Estimated by a model fitted to DFT

We ran surrogate r²SCAN+rVV10 on tetragonal ZrAl3(001)/hexagonal Co(10-10) and found that its W_sep is 3.66 J/m².
We ran surrogate r²SCAN+rVV10 on hexagonal LiPd(10-10)/cubic BaNbO3(100) and found that its W_sep is 2.1 J/m².
We ran surrogate r²SCAN+rVV10 on trigonal IrGe4(10-11)/cubic KCl(100) (remark: this method failed a lab check: work of separation) and found that its W_sep is 0.32 J/m².
When orthorhombic ZrPtGe(001)/WC-type ZrTe(11-20) is calculated with surrogate r²SCAN+rVV10, the W_sep is 2.65 J/m².
We ran surrogate r²SCAN+rVV10 on trigonal IrGe4(10-11)/hexagonal VP(10-10) and found that its W_sep is 1.71 J/m².
We ran surrogate r²SCAN+rVV10 on the K(110)/La2SiO5(100) (X1 oxyorthosilicate structure) interface (remark: this method failed a lab check: a work of adhesion's change between two substrates) and found that its W_sep is 0.56 J/m².
We ran surrogate r²SCAN+rVV10 on P6222 TaGe2(10-11) on I4/mmm Pt2Si(101) and found that its W_sep is 2.55 J/m².
We ran surrogate r²SCAN+rVV10 on P63/mcm Sc5Si3(0001) on R-3m NaYS2(0001) (remark: this method failed a lab check: work of separation) and found that its W_sep is 1.21 J/m².
When bcc Nb(110)/rhombohedral LaCuO3(10-14) is calculated with surrogate r²SCAN+rVV10, the W_sep is 5.76 J/m².
We ran surrogate r²SCAN+rVV10 on half-Heusler NbFeSb(110)/cuprite Cu2O(110) and found that its W_sep is 2.31 J/m².
When tetragonal NbAs(001)/trigonal GeO2(10-11) is calculated with surrogate r²SCAN+rVV10 (remark: this method failed a lab check: work of separation), the W_sep is 3.9 J/m².
When rhombohedral RbTmS2(0001)/tetragonal LuVO4(100) is calculated with surrogate r²SCAN+rVV10, the W_sep is 0.3 J/m².
We ran surrogate r²SCAN+rVV10 on Fm-3m LiBr(100) on P41212 MgAs4(100) and found that its W_sep is 0.22 J/m².
When L12 HfIr3(100)/rhombohedral NaInS2(10-14) is calculated with surrogate r²SCAN+rVV10 (remark: this method failed a lab check: work of separation), the W_sep is 2.05 J/m².
When cubic NiMnSb(110)/cubic GaAs(110) is calculated with surrogate r²SCAN+rVV10 (remark: this method failed a lab check: work of separation), the W_sep is 1.86 J/m².
When Al(111) on Ti-ended Ti2SnC(0001) (211 MAX structure) is calculated with surrogate r²SCAN+rVV10 (remark: this method has passed no lab check, and failed one on pairs that react), the W_sep is 3.69 J/m².
We ran surrogate r²SCAN+rVV10 on tetragonal MgSiAs2(001)/cubic Mg3NF3(100) and found that its W_sep is 0.96 J/m².
When trigonal Zr5Te6(11-20)/trigonal ZrTe2(0001) is calculated with surrogate r²SCAN+rVV10, the W_sep is 0.69 J/m².
We ran surrogate r²SCAN+rVV10 on cubic Nb3Sn(111)/trigonal Sc2C(0001) and found that its W_sep is 2.56 J/m².
When orthorhombic CuTe(001)/α-MoGe2(001) is calculated with surrogate r²SCAN+rVV10, the W_sep is 1.08 J/m².
When CsCl-type TbZn(110)/hexagonal Ti(10-10) is calculated with surrogate r²SCAN+rVV10, the W_sep is 3.05 J/m².
When Zr(0001) on La2SiO5(100) (X1 oxyorthosilicate structure) is calculated with surrogate r²SCAN+rVV10 (remark: this method failed a lab check: a work of adhesion's change between two substrates), the W_sep is 1.61 J/m².
We ran surrogate r²SCAN+rVV10 on orthorhombic CaAg(010)/tetragonal NbTe4(111) and found that its W_sep is 1.64 J/m².
When tetragonal Ti2N(110)/rhombohedral KPrS2(0001) is calculated with surrogate r²SCAN+rVV10 (remark: this method failed a lab check: work of separation), the W_sep is 0.85 J/m².